# Machine-learning estimates for known or invented materials (not simulated directly)

Compound	Space group	Method	Formation energy [eV/atom]
Fr<sub>2</sub>Cs<sub>2</sub>P<sub>2</sub>PdS<sub>4</sub>O<sub>4</sub>	Cc	ML-r²SCANh	-1.63
Mo<sub>2</sub>Ag<sub>3</sub>Fe<sub>6</sub>O<sub>16</sub>	C2/c	ML-r²SCAN+U	-1.47